Rough figures, taken from calculations and perturbed at random

* HfO2 (Pca21), Sr on Hf's site next to a vacancy of O: approximate HSE06 Fermi-level-dependent binding energy at mid-gap 1.73 eV
* alpha-GaN, single P atom replacing N next to P on the N sublattice: approximate HSE06 transition level above valence band (+2/0) 0.53 eV
* Al2O3 (R-3c), migration of interstitial Ca, corundum, charge +2: approximate HSE06 migration energy (in all three dimensions) 3.1 eV
* wurtzite AlN (P63mc), nearest-neighbor pair of C in place of one N atom and C in place of one N atom: approximate HSE06 (remark: C_N–C_N(+3) may not be converged) transition level for +3/+2 relative to the VBM 1.12 eV
* 4H-SiC, Si on the C site beside Cl at a C site: approximate HSE06 pair binding energy (Cl_C(-1) + Si_C(0) → Cl_C–Si_C(-1)) 0.14 eV
* HfZrO4 (Pc), F_O-H_i complex, an ordered alloy: approximate HSE06 transition level above valence band (+2/0) 3.42 eV